Estimates from a network trained on simulations for possibly hypothetical materials

[ML-r²SCAN] Au2Bi on Si(001), with segregated P: interface energy per unit area = 0.32 J/m^2